Estimated by a model fitted to DFT

formula & space group & system & theory & remark & result \\
\hline
Cu2O & Pn-3m & W migration by the interstitial mechanism, cuprite, charge +6 & ML-predicted r2SCAN & - & energy barrier for diffusion (excluding formation) 1.5 eV \\
wurtzite AlN & P63mc & Mg on Al's site next to Si on N's site & ML-predicted HSE06 & shallow levels aren't counted & transition level above valence band (+4/+3) 0.93 eV \\
Si2N2O & Cmc21 & Y_i^+1, orthorhombic & ML-predicted r2SCAN & - & migration barrier 0.97 eV \\
diamond & - & Al_C-In_C complex & ML-HSE06 & shallow levels aren't counted & thermodynamic +1/0 level above the valence band 0.79 eV \\
diamond cubic Si & Fd-3m & Mo occupying one Si site and the C-on-Si substitution on neighbouring sites & estimated HSE06 & shallow levels aren't counted & +1/0 charge-state transition energy above the VBM 0.54 eV \\
ZnO & P63mc & +1 state of Ga atom at an interstitial site, wurtzite & estimated r2SCAN & - & energy barrier for diffusion (excluding formation) 0.83 eV \\
TiO2 & - & interstitial Pd atom in the +4 charge state, rutile & ML-estimated r2SCAN & - & kinetic barrier to long-range diffusion 1.67 eV \\
fcc Pt & - & substitutional Co on the Pt sublattice diffusing with a Pt vacancy & estimated r2SCAN & - & migration energy 1.34 eV \\
BN & F-43m & Ag on B's site next to C on B's site & estimated HSE06 & - & stabilization energy of the pair in Ag_B(-1) + C_B(+1) → Ag_B–C_B(0) 1.38 eV \\
monoclinic ZrO2 & P21/c & O at a site normally held by Zr as a nearest neighbour of an interstitial H atom & ML-predicted HSE06 & - & pair binding energy for a Fermi level at the conduction band's bottom 0.89 eV \\
MgO & Fm-3m & Pt(i) with charge +2, rock-salt & ML-predicted r2SCAN & - & diffusion barrier 1.26 eV \\
alpha-quartz GeO2 & P3121 & complex of P substituting for Ge and a N interstitial & ML-predicted HSE06 & - & neutral complex dissociation energy 3.47 eV \\
zinc-blende InP & - & Li on the In sublattice directly beside the Sr-on-In substitution & estimated HSE06 & - & equilibrium binding energy at mid-gap -0.22 eV \\
wurtzite GaN & - & C on Ga's site next to Re on Ga's site & surrogate HSE06 & shallow levels aren't counted & transition level above valence band (+4/+3) 0.37 eV \\
monoclinic HfO2 & - & Fe on the Hf sublattice as a nearest neighbour of one N atom in an interstitial position & ML-HSE06 & shallow levels aren't counted & transition level for +1/0 relative to the VBM 2.26 eV \\
bixbyite In2O3 & - & As atom occupying an In site next to the O vacancy & ML-predicted HSE06 & - & fixed-charge binding energy for As_In(+2) + v_O(+2) → As_In–v_O(+4) -0.82 eV \\
cubic CdTe & - & nearest-neighbour pair of Li occupying one Cd site and the O-on-Te substitution & estimated HSE06 & - & energy gain upon Li_Cd(-1) + O_Te(0) → Li_Cd–O_Te(-1) 0.34 eV \\
ceria (CeO2) & - & W on Ce's site next to interstitial Ce & estimated HSE06 & - & reaction energy gain for W_Ce(0) + Ce_i(+1) → W_Ce–Ce_i(+1) 1.69 eV \\
β-Ga2O3 & - & Al in place of one Ga atom paired with a Na atom occupying a Ga site & ML-predicted HSE06 & - & binding energy with pair and constituents neutral 0.1 eV \\
rutile SnO2 & P42/mnm & In on the Sn sublattice and Fe on the Sn sublattice side by side & surrogate HSE06 & shallow levels aren't counted & transition level above valence band (+1/0) 0.66 eV \\
HfZrO4 & Pc & S on the O site paired with an O atom at an interstitial site, an ordered alloy & ML-estimated HSE06 & - & neutral binding energy 1.75 eV \\
CoSi2 & Fm-3m & substitutional Ti on the Si sublattice diffusing with a Si vacancy, fluorite-type & surrogate r2SCAN & - & migration energy 2.14 eV \\
2H-WSe2 & P63/mmc & 1NN complex of a single Li interstitial with the Ga_W substitutional defect & estimated HSE06 & - & binding energy (positive if they attract) (Fermi level at the valence band's top) 0.34 eV \\
sapphire (Al2O3) & - & Se on the O sublattice with a single C atom replacing O as its nearest neighbour & ML-predicted HSE06 & shallow levels aren't counted & ε(+2/0) − E_V 3.1 eV \\
3C-SiC & F-43m & complex of substitutional Ge on the Si sublattice and Pt on the Si site & surrogate HSE06 & shallow levels aren't counted & transition level above valence band (0/-1) 1.17 eV \\
InGaZnO4 & P2/m & complex of lithium on the indium site and a sodium atom at an interstitial site, an ordered alloy & ML-estimated HSE06 & - & binding energy (positive if they attract) (between neutral defects) 3.24 eV \\
zircon-type ZrSiO4 & - & C_O substitutional defect next to the N_i defect & ML-estimated HSE06 & - & energy gain upon C_O(+4) + N_i(+1) → C_O–N_i(+5) 3.16 eV \\
beta-Si3N4 & P63/m & extra O atom between lattice sites and Zn on the Si sublattice on neighbouring sites & ML-estimated HSE06 & - & pair binding energy (Zn_Si(-1) + O_i(0) → Zn_Si–O_i(-1)) 0.73 eV \\
bulk 2H-MoS2 & - & interstitial Ru in charge state +4 & surrogate r2SCAN & - & migration barrier 1.41 eV \\
hafnon, HfSiO4 & - & Ti on the Hf sublattice immediately neighbouring N substituting for O & ML-estimated HSE06 & shallow levels aren't counted & -2/-3 transition level relative to the CBM (downward) 0.37 eV \\
2H-WS2 & - & 1NN complex of Ti substituting for W with As occupying one W site & ML-predicted HSE06 & - & binding energy (positive if they attract) (As_W(-1) + Ti_W(-2) → As_W–Ti_W(-3)) -0.96 eV \\
CuAu-I ordered InGaAs2 & P-4m2 & substitutional fluorine on the arsenic sublattice next to zirconium in place of one gallium atom, an ordered alloy & ML-estimated HSE06 & - & energy lowering upon pairing, F_As(0) + Zr_Ga(+1) + e⁻ → F_As–Zr_Ga(0) 0.79 eV \\